Machine-learning estimates, not calculations

When Im-3m Na(110) on Pca21 HfO2(100) is calculated with surrogate r2SCAN+rVV10 (remark: this method failed a lab check: work of separation), the work of separation is 0.9 J/m².

When tungsten carbide (112̄0) [P6̄m2] grown on Ca₂AsI(0001) [R3̄m] is calculated with surrogate r2SCAN+rVV10 (remark: this method failed a lab check: work of separation), the work of separation is 0.4 J/m².

When platinum silicide (101) [Pnma] grown on platinum ditelluride (0001) [P3̄m1] is calculated with surrogate r2SCAN+rVV10, the work of separation is 1.1 J/m².

When MnIr(101) [P4/mmm] grown on rhodium silicide (110) [P2₁3] is calculated with surrogate r2SCAN+rVV10, the work of separation is 3.6 J/m².

When uranium trioxide (100) [Pm3̄m] grown on BST50(110) [I4mm] [perovskite (100)] is calculated with surrogate r2SCAN+rVV10, the work of separation is 1.2 J/m².

When Cr₅B₃(001) [I4/mcm] grown on hafnium oxide (100) [P4₂/nmc] is calculated with surrogate r2SCAN+rVV10 (remark: this method failed a lab check: work of separation), the work of separation is 2.7 J/m².

When C2/m TaAs2(20-1) on Amm2 BaTiO3(010) is calculated with surrogate r2SCAN+rVV10 (remark: this method failed a lab check: work of separation), the work of separation is 1 J/m².

We ran surrogate r2SCAN+rVV10 on Ti₂Se(110) [Pnnm] grown on tantalum(110) [Im3̄m] and found that its work of separation is 3.7 J/m².

When copper dialuminide (110) [I4/mcm] grown on potassium telluride (111) [Fm3̄m] is calculated with surrogate r2SCAN+rVV10 (remark: this method failed a lab check: work of separation), the work of separation is 0.4 J/m².

When copper(111) [Fm3̄m] grown on disilicon dinitride oxide (010) [Cmc2₁] is calculated with surrogate r2SCAN+rVV10 (remark: this method failed a lab check: work of separation), the work of separation is 1.7 J/m².

We ran surrogate r2SCAN+rVV10 on Cmcm NiB(111) on R-3m PtCoO2(0001) and found that its work of separation is 5.4 J/m².

When I4/mmm Gd2BiO2(001) on Pm-3m Cu3Au(111) is calculated with surrogate r2SCAN+rVV10, the work of separation is 2.5 J/m².

We ran surrogate r2SCAN+rVV10 on potassium(110) deposited on Pb-terminated lead titanate (100) (tetragonal perovskite type) (remark: this method failed a lab check: a work of adhesion's change between two substrates) and found that its work of separation is 0.5 J/m².

We ran surrogate r2SCAN+rVV10 on magnesium(101̄0) [P6₃/mmc] grown on lithium fluoride (100) [Fm3̄m] (remark: this method failed a lab check: work of separation) and found that its work of separation is 0.4 J/m².

When Ti₅Te₄(110) [I4/m] grown on KErS₂(101̄4) [R3̄m] is calculated with surrogate r2SCAN+rVV10 (remark: this method failed a lab check: work of separation), the work of separation is 0.5 J/m².

When FeNi(101) [P4/mmm] grown on manganese arsenide (101̄1) [P6₃/mmc] is calculated with surrogate r2SCAN+rVV10, the work of separation is 2.7 J/m².